Machine-learning estimates, not calculations

crystal & space group & case & functional & migration barrier [eV] \\
\hline
4H-carborundum & - & vacancy-mediated As diffusion on the C sublattice, q = -1 & ML-hybrid DFT (HSE06) & 4 \\
Ga2O3 & C2/m & N migration by the interstitial mechanism, β-phase, charge -3 & estimated hybrid DFT (HSE06) & 1.49 \\
Al & Fm-3m & Se migration by the vacancy mechanism, fcc, on Al's site, paired with a vacancy of Al & estimated DFT (r2SCAN) & 1.15 \\
GaAs & F-43m & O migration by the interstitial mechanism, zinc-blende, charge 0 & surrogate DFT (r2SCAN) & 1.96 \\
anatase titanium(IV) oxide & - & vacancy-mediated Cl diffusion on the O sublattice, q = +1 & ML-DFT (r2SCAN) & 2.67 \\
BAs & F-43m & Ti migration by the vacancy mechanism, zinc-blende, on B's site, paired with a vacancy of B, charge -1 & ML-hybrid DFT (HSE06) & 3.81 \\
rock-salt tantalum(IV) carbide & - & vacancy-mediated P diffusion on the C sublattice & ML-DFT (r2SCAN) & 3.77 \\
zircon-type ZrSiO$_4$ & - & interstitial C ($\mathrm{C_{i}}$) diffusion, q = +2 & surrogate DFT (r2SCAN) & 1.75 \\